Ta33Se54S13 glass was studied in ML-r2SCAN with HSE06's shift (remark: a learned potential made the glass; this method failed a lab check), where its predicted Tauc-plot optical bandgap equals 2.05 eV.
Within ML-r2SCAN with HSE06's shift, Ge21As27Si17Se35 glass (remark: a learned potential made the glass; this method failed a lab check) is found to have a predicted Tauc-plot optical bandgap of 1.12 eV.
62.6Ta2O5-24.4SiO2-13ZnO glass (mol%) was studied in ML-r2SCAN with HSE06's shift (remark: a learned potential made the glass; this method failed a lab check), where its predicted Tauc-plot optical bandgap equals 4.78 eV.
Within ML-r2SCAN with HSE06's shift, 52HfO2-21ZrO2-20TeO2-7TiO2 glass (mol%) (remark: a learned potential made the glass; this method failed a lab check) is found to have a predicted Tauc-plot optical bandgap of 4.13 eV.
amorphous Y54Zr28Si18 oxide was studied in ML-r2SCAN with HSE06's shift (remark: a learned potential made the glass; this method failed a lab check), where its predicted Tauc-plot optical bandgap equals 5.46 eV.
Within ML-r2SCAN with HSE06's shift, Cr10Se72Te18 glass (remark: a learned potential made the glass; this method failed a lab check) is found to have a predicted Tauc-plot optical bandgap of 1.04 eV.
Within ML-r2SCAN with HSE06's shift, Ag21Al46Si26Se7 glass (remark: a learned potential made the glass; this method failed a lab check) is found to have a predicted Tauc-plot optical bandgap of 1.52 eV.
Within ML-r2SCAN with HSE06's shift, Sb17Zn17Se47S19 glass (remark: a learned potential made the glass; this method failed a lab check) is found to have a predicted Tauc-plot optical bandgap of 1.45 eV.